Properties predicted by machine learning for possibly hypothetical materials

[ML-r2SCAN+rVV10] K2CaMgBr6 (R-3): ΔHf = -2.02 eV per atom
[ML-r²SCAN] (001)-oriented tetragonal LuKSiP surface (P4/nmm): E_surf = 0.16 J/m^2
[an ML model of a learned potential] silicon-arsenic-tellurium-selenium glass (10 at.% Si, 8 at.% As, 55 at.% Te and 27 at.% Se): density = 4.82 g/cc
[ML-r²SCAN] K3AsTeSeS2 (P21/c): r2SCAN high-frequency relative permittivity = 3.89
[ML-r²SCAN] rhombohedral VW2O6 (R3), neutral W vacancy, W-rich: defect formation energy = 2.09 eV
[ML-r2SCAN+rVV10 with HSE06 band edges] titanium(0001)/single-layer palladium disulfide (remark: this method failed a lab check): electron barrier height = 1.38 eV
[ML-r2SCAN with HSE06 band edges] monoclinic InGa2P3 (Cc), P vacancy (remark: further charges may be stable): (0/−) level relative to the valence band maximum = 1.16 eV
[ML-r²SCAN] Y/Sc-doped SiO2 glass (12 cation % Y and 12 cation % Sc) (remark: a learned potential made the glass): predicted band gap including tail states = 4.62 eV
[ML-HSE06 + spin-orbit coupling] AlxGa1−xAs (x = 0.6875)/In0.125Ga0.875As0.875Sb0.125 interface, pseudomorphic on InP(001) (remark: this method failed a lab check): VBO (Al0.6875Ga0.3125As relative to In0.125Ga0.875As0.875Sb0.125) = -0.43 eV
[ML-r²SCAN] Ru2AlGa (Fm-3m), (100) surface: E_surf = 2.58 J/m^2
[ML-r²SCAN] orthorhombic CuMgO2 (Pnma), at 300 K: kL (no isotope scattering) = 14.8 W/(m·K)
[ML-r2SCAN+rVV10 with HSE06 band edges] nickel(110) (Fm-3m)/lithium antimonide (111) (Fm-3m) (remark: this method failed a lab check): electron barrier height = 0.52 eV
[ML-r²SCAN] tetragonal Sc4HfCo5 (I4/mcm), Co–Sc antisite pair, charge: 0: swap energy ΔE_swap for two nearby atoms = 2.62 eV
[ML-HSE06] germanium-silicon-arsenic-selenium glass (27 at.% Ge, 26 at.% Si, 11 at.% As and 36 at.% Se) (remark: a learned potential made the glass): predicted electronic gap not counting tail states = 1.85 eV
[ML-HSEsol] monoclinic ReOsInAl2Co (C2) (remark: without LO-TO splitting): top zone-centre optical mode = 410 cm^-1
[ML-r2SCAN+rVV10] amorphous Y54Al46 oxide (remark: a learned potential made the glass): formation energy per atom = -3.58 eV per atom